Neural-network predictions for real and hypothetical materials.

We ran ML-r2SCAN+rVV10 with HSE06 band edges on Amm2 BaTiO3(100) on Pm-3m CsHgF3(100) and found that its hole barrier from the film into the substrate is 0.41 eV.
When the InS(101)/SiC(111)B [F$\bar{4}$3m] interface is calculated with ML-r2SCAN+rVV10 with HSE06 band edges, the hole barrier from the film into the substrate is 0.13 eV.
We ran ML-r2SCAN+rVV10 with HSE06 band edges on the RbDyO$_{2}$(0001)/In$_{2}$Ge$_{2}$O$_{7}$(010) interface (remark: 4f levels left out) and found that its hole barrier from the film into the substrate is 2.37 eV.
When P-3m1 SrMg2As2(0001) on Pnma YF3(101) is calculated with ML-r2SCAN+rVV10 with HSE06 band edges, the hole barrier from the film into the substrate is 6.97 eV.
When the Bi$_{2}$Se$_{3}$O$_{10}$(110)/BeTe(110) interface is calculated with ML-r2SCAN+rVV10 with HSE06 band edges, the hole barrier from the film into the substrate is -3.30 eV.
We ran ML-r2SCAN+rVV10 with HSE06 band edges on the Te(10$\bar{1}$0)/SrN$_{2}$O$_{6}$(100) interface and found that its hole barrier from the film into the substrate is 4.79 eV.
When the NaBr(110)/SrBr$_{2}$(100) interface is calculated with ML-r2SCAN+rVV10 with HSE06 band edges, the hole barrier from the film into the substrate is -0.23 eV.
We ran ML-r2SCAN+rVV10 with HSE06 band edges on the ZnGeAs$_{2}$(110)/MgIn$_{2}$S$_{4}$(100) interface and found that its hole barrier from the film into the substrate is 2.04 eV.
When the CdBr$_{2}$(0001) [4H polytype]/hexagonal Si$_{3}$N$_{4}$(10$\bar{1}$0) interface is calculated with ML-r2SCAN+rVV10 with HSE06 band edges, the hole barrier from the film into the substrate is -1.21 eV.
When the CaBr$_{2}$(100)/SrCuAs(0001) interface is calculated with ML-r2SCAN+rVV10 with HSE06 band edges, the hole barrier from the film into the substrate is -5.01 eV.
We ran ML-r2SCAN+rVV10 with HSE06 band edges on the CdF$_{2}$(110)/rhombohedral LaAlO$_{3}$(01$\bar{1}$2) interface and found that its hole barrier from the film into the substrate is -3.14 eV.
We ran ML-r2SCAN+rVV10 with HSE06 band edges on R3m Sb2TeSe2(0001) on Amm2 BaTiO3(010) and found that its hole barrier from the film into the substrate is 1.96 eV.
We ran ML-r2SCAN+rVV10 with HSE06 band edges on F-43m ZnS(111)A on Fd-3m Ge(111) and found that its hole barrier from the film into the substrate is -1.94 eV.
We ran ML-r2SCAN+rVV10 with HSE06 band edges on the Sc$_{2}$Te$_{3}$(001)/hexagonal ZnS(0001)A interface and found that its hole barrier from the film into the substrate is 1.96 eV.
When Ibam SiS2(010) on P21/m V2O5(001) is calculated with ML-r2SCAN+rVV10 with HSE06 band edges, the hole barrier from the film into the substrate is 1.92 eV.
When F-43m AlSb(110) on Fm-3m LaN(100) is calculated with ML-r2SCAN+rVV10 with HSE06 band edges, the hole barrier from the film into the substrate is 0.73 eV.
When the KAuO$_{2}$(001)/TlAlF$_{4}$(001) interface is calculated with ML-r2SCAN+rVV10 with HSE06 band edges, the hole barrier from the film into the substrate is 1.75 eV.
We ran ML-r2SCAN+rVV10 with HSE06 band edges on F-43m CdSe(111)A on Cmcm Ta3N5(001) and found that its hole barrier from the film into the substrate is 0.15 eV.
When the Mg$_{3}$Sb$_{2}$(0001)/YF$_{3}$(010) interface is calculated with ML-r2SCAN+rVV10 with HSE06 band edges, the hole barrier from the film into the substrate is 7.04 eV.
When the SrS$_{2}$(112)/HgF$_{2}$(111) interface is calculated with ML-r2SCAN+rVV10 with HSE06 band edges, the hole barrier from the film into the substrate is 2.57 eV.
We ran ML-r2SCAN+rVV10 with HSE06 band edges on the PtAs$_{2}$(110)/MgF$_{2}$(110) interface and found that its hole barrier from the film into the substrate is 5.82 eV.
We ran ML-r2SCAN+rVV10 with HSE06 band edges on the AlAs(100)/Bi$_{2}$SiO$_{5}$(100) interface and found that its hole barrier from the film into the substrate is 2.19 eV.
When the B$_{6}$As(10$\bar{1}$1)/AlInAs$_{2}$(100) [zincblende (110)] interface is calculated with ML-r2SCAN+rVV10 with HSE06 band edges, the hole barrier from the film into the substrate is -0.80 eV.
When Fm-3m SrF2(110) on Fm-3m CsF(100) is calculated with ML-r2SCAN+rVV10 with HSE06 band edges, the hole barrier from the film into the substrate is -0.94 eV.
When Pnna BiNbO4(100) on Fm-3m PbS(110), fit 3 is calculated with ML-r2SCAN+rVV10 with HSE06 band edges, the hole barrier from the film into the substrate is -2.89 eV.
We ran ML-r2SCAN+rVV10 with HSE06 band edges on the PbSe(111)/tetragonal BaTiO$_{3}$(100) interface and found that its hole barrier from the film into the substrate is 3.03 eV.
When the SrIn$_{2}$P$_{2}$(0001)/tetragonal ZrO$_{2}$(101) interface is calculated with ML-r2SCAN+rVV10 with HSE06 band edges, the hole barrier from the film into the substrate is 3.95 eV.
When the RuSi(110)/Ag$_{2}$O$_{3}$(110) interface is calculated with ML-r2SCAN+rVV10 with HSE06 band edges, the hole barrier from the film into the substrate is 1.36 eV.
We ran ML-r2SCAN+rVV10 with HSE06 band edges on the ZrSiO$_{4}$(110)/Ba$_{2}$MgWO$_{6}$(111) interface and found that its hole barrier from the film into the substrate is -2.48 eV.
When the BeO(10$\bar{1}$0)/MgF$_{2}$(110) interface is calculated with ML-r2SCAN+rVV10 with HSE06 band edges, the hole barrier from the film into the substrate is 2.61 eV.
When the cubic CdS(110)/BaO$_{2}$(001) interface is calculated with ML-r2SCAN+rVV10 with HSE06 band edges, the hole barrier from the film into the substrate is -0.12 eV.
We ran ML-r2SCAN+rVV10 with HSE06 band edges on P3221 SiO2(10-10) on R-3c IrF3(0001) and found that its hole barrier from the film into the substrate is -2.11 eV.